Machine-learning estimates, not calculations

Within surrogate r²SCAN+rVV10, the zinc silicon arsenide (100)/silver zinc tin sulfide (001) interface is found to have a work of separation (WoS) of 0.47 J/m^2.

Within surrogate r²SCAN+rVV10, the boron arsenide (111)B/CuRhO₂(10-14) interface is found to have a work of separation (WoS) of 3.08 J/m^2.

Within surrogate r²SCAN+rVV10, the niobium(100)/YGe(001) interface is found to have a work of separation (WoS) of 2.47 J/m^2.

the ytterbium disilicide (11-20)/Nb₄N₅(001) interface was studied in surrogate r²SCAN+rVV10, where its work of separation (WoS) equals 1.63 J/m^2.

the iron platinum (001)/chromium aluminum carbide (0001) interface was studied in surrogate r²SCAN+rVV10, where its work of separation (WoS) equals 5.92 J/m^2.

Within surrogate r²SCAN+rVV10, Cmcm Fe3Al2Si4(001) on Pmn21 WTe2(001) is found to have a work of separation (WoS) of 1.43 J/m^2.

a zinc(0001) coating on baddeleyite-type hafnium oxide (111) was studied in surrogate r²SCAN+rVV10 (remark: this method failed a lab check: a work of adhesion's change between two substrates), where its interfacial cleavage energy equals 0.55 J/m^2.

Within surrogate r²SCAN+rVV10, the platinum(100)/Pd₇Se₄(010) interface is found to have a work of separation (WoS) of 2.74 J/m^2.

Within surrogate r²SCAN+rVV10, Al(111) on Mo-ended Mo2B(001) (CuAl2 structure) (remark: this method has passed no lab check, and failed one on pairs that react) is found to have an interfacial cleavage energy of 4.16 J/m^2.

Within surrogate r²SCAN+rVV10, Fm-3m Pt(111) on Cmcm BaZnOS(010) (remark: this method failed a lab check: work of separation) is found to have a work of separation (WoS) of 1.38 J/m^2.

Within surrogate r²SCAN+rVV10, the titanium monosilicide (001)/cubic zirconia(111) interface (remark: this method failed a lab check: work of separation) is found to have a work of separation (WoS) of 1.72 J/m^2.

the titanium digermanide (001)/potassium chloride (100) interface was studied in surrogate r²SCAN+rVV10 (remark: this method failed a lab check: work of separation), where its work of separation (WoS) equals 0.44 J/m^2.

a tin(100) coating on molybdenum trioxide (100) was studied in surrogate r²SCAN+rVV10 (remark: this method failed a lab check: a work of adhesion's change between two substrates), where its interfacial cleavage energy equals 0.62 J/m^2.

Within surrogate r²SCAN+rVV10, a vanadium(110) coating on tungsten trioxide (010) (remark: this method failed a lab check: a work of adhesion's change between two substrates) is found to have an interfacial cleavage energy of 2.99 J/m^2.

Within surrogate r²SCAN+rVV10, the barium zirconate (110)/Ba₃W₂O₉(01-12) interface is found to have a work of separation (WoS) of 1.32 J/m^2.

Within surrogate r²SCAN+rVV10, the magnesium(10-10)/VRh₃(110) interface is found to have a work of separation (WoS) of 3.47 J/m^2.

the Zr₃Al₃C₅(0001)/lanthanum monotelluride (100) interface was studied in surrogate r²SCAN+rVV10, where its work of separation (WoS) equals 1.55 J/m^2.

the Mn₂Au(001)/strontium titanate (110) interface was studied in surrogate r²SCAN+rVV10 (remark: this method failed a lab check: work of separation), where its work of separation (WoS) equals 1.7 J/m^2.

Within surrogate r²SCAN+rVV10, a cobalt aluminide (110) coating on Mg-terminated potassium magnesium fluoride (001) (remark: this method failed a lab check: a work of adhesion's change between two substrates) is found to have an interfacial cleavage energy of 0.5 J/m^2.

Within surrogate r²SCAN+rVV10, the CaAg(010)/germanium(111) interface (remark: this method failed a lab check: work of separation) is found to have a work of separation (WoS) of 1.86 J/m^2.

the Ba₅Ta₄O₁₅(0001)/terbium phosphate (110) interface was studied in surrogate r²SCAN+rVV10, where its work of separation (WoS) equals 0.84 J/m^2.

Within surrogate r²SCAN+rVV10, the platinum digermanide (110)/gadolinium aluminate (001) interface (remark: this method failed a lab check: work of separation) is found to have a work of separation (WoS) of 0.77 J/m^2.

Within surrogate r²SCAN+rVV10, the iridium(100)/iron diarsenide (101) interface (remark: this method failed a lab check: work of separation) is found to have a work of separation (WoS) of 3.73 J/m^2.

Within surrogate r²SCAN+rVV10, a silver(111) coating on tin monoxide (001) (remark: this method failed a lab check: a work of adhesion's change between two substrates) is found to have an interfacial cleavage energy of 0.89 J/m^2.